Machine-learning estimates, not calculations

Compound & Method & Remark & Work of separation [J/m²] \\
\hline
hexagonal CaAgP(10-10)/tetragonal SrHCl(001) & ML-estimated r2SCAN+rVV10 & - & 0.5 \\
orthorhombic IrGe(011)/cubic CoAl(100) & ML-estimated r2SCAN+rVV10 & - & 4.2 \\
orthorhombic YGe(001)/B$_{27}$-TiB(001) & ML-estimated r2SCAN+rVV10 & - & 2.6 \\
α-MoGe$_{2}$(101)/TiSi$_{2}$(010) (Cmcm) & ML-estimated r2SCAN+rVV10 & - & 3.5 \\
L12 ThRh$_{3}$(111)/CaCu5-type YCo$_{5}$(0001) & ML-estimated r2SCAN+rVV10 & - & 3.9 \\
orthorhombic SrHfO$_{3}$(010)/trigonal CaMg$_{2}$Bi$_{2}$(0001) & ML-estimated r2SCAN+rVV10 & - & 1.2 \\
cubic Ir(100)/cubic Ti$_{2}$C(100) & ML-estimated r2SCAN+rVV10 & - & 5.3 \\
hexagonal TaSi$_{2}$(0001)/tetragonal Na$_{2}$HgO$_{2}$(110) & ML-estimated r2SCAN+rVV10 & this method failed a lab check: work of separation & 2.3 \\
orthorhombic Zr$_{3}$AlN(001)/hexagonal Hf$_{5}$Al$_{3}$N(10-11) & ML-estimated r2SCAN+rVV10 & - & 3.1 \\
CoAl(110)/Ru-terminated RuSi(111) interface & ML-estimated r2SCAN+rVV10 & this method has passed no lab check, and failed one on pairs that react & 3.6 \\
Pm-3m PrCd(100) on I-43d Y2C3(100) & ML-estimated r2SCAN+rVV10 & - & 2.1 \\
rhombohedral Ca$_{2}$AsI(0001)/trigonal ZrS$_{2}$(0001) & ML-estimated r2SCAN+rVV10 & - & 0.2 \\
tetragonal ZrAl$_{3}$(001)/rhombohedral KPrS$_{2}$(10-14) & ML-estimated r2SCAN+rVV10 & this method failed a lab check: work of separation & 0.7 \\
AlB2-type YSi$_{2}$(10-10)/P-AuBr(001) & ML-estimated r2SCAN+rVV10 & this method failed a lab check: work of separation & 0.3 \\
rhombohedral ZnSnF$_{6}$(01-12)/rhombohedral Ba$_{3}$As$_{2}$O$_{8}$(0001) & ML-estimated r2SCAN+rVV10 & - & 0.3 \\
Zn(0001)/CoSi$_{2}$(110) interface & ML-estimated r2SCAN+rVV10 & this method has passed no lab check, and failed one on pairs that react & 2.1 \\
fluorite-type PrH$_{2}$(111)/cubic LaH$_{2}$(111) & ML-estimated r2SCAN+rVV10 & - & 1.7 \\
fcc Rh(110)/hexagonal AuSn(10-10) & ML-estimated r2SCAN+rVV10 & - & 3.3 \\
hexagonal NbN(10-12)/monoclinic Ag$_{2}$SiS$_{3}$(001) & ML-estimated r2SCAN+rVV10 & this method failed a lab check: work of separation & 2.3 \\
hexagonal Mg(0001)/orthorhombic CsCuO(110) & ML-estimated r2SCAN+rVV10 & this method failed a lab check: work of separation & 0.2 \\
Fm-3m Ag(111) on R-3c CaCO3(0001) & ML-estimated r2SCAN+rVV10 & this method failed a lab check: work of separation & 0.5 \\
cubic ZrRu(110)/cubic ScAs(100) & ML-estimated r2SCAN+rVV10 & - & 2.4 \\
Pt3Sn(111) on Ta2C(01−12) (anti-CdI2 structure) & ML-estimated r2SCAN+rVV10 & this method has passed no lab check, and failed one on pairs that react & 4 \\
1T-PdTe$_{2}$(0001)/rhombohedral CuRhO$_{2}$(10-14) & ML-estimated r2SCAN+rVV10 & this method failed a lab check: work of separation & 1 \\
Au(001) on Ta-ended Ta2N(0001) (ε-Fe2N structure) & ML-estimated r2SCAN+rVV10 & this method has passed no lab check, and failed one on pairs that react & 4.5 \\
rhombohedral Y$_{6}$WO$_{12}$(11-20)/trigonal CaZn$_{2}$As$_{2}$(10-11) & ML-estimated r2SCAN+rVV10 & - & 1.1 \\
zinc-blende BeTe(110)/tetragonal SrAu$_{2}$O$_{4}$(110) & ML-estimated r2SCAN+rVV10 & - & 2.2 \\
orthorhombic Bi$_{2}$O$_{2}$S(110)/rhombohedral YOF(0001) & ML-estimated r2SCAN+rVV10 & - & 0.3 \\
tetragonal CaHCl(001)/cubic Cu$_{3}$NbSe$_{4}$(110) & ML-estimated r2SCAN+rVV10 & - & 0.3 \\
delafossite PtCoO$_{2}$(01-12)/hexagonal TiB$_{2}$(10-11) & ML-estimated r2SCAN+rVV10 & - & 2.9 \\
P4/nmm TaMoN(001) on I4/mmm In(001) & ML-estimated r2SCAN+rVV10 & - & 1.2 \\
P63/mmc PdTe(10-10) on Pnma Cr3C2(101) & ML-estimated r2SCAN+rVV10 & - & 2.2 \\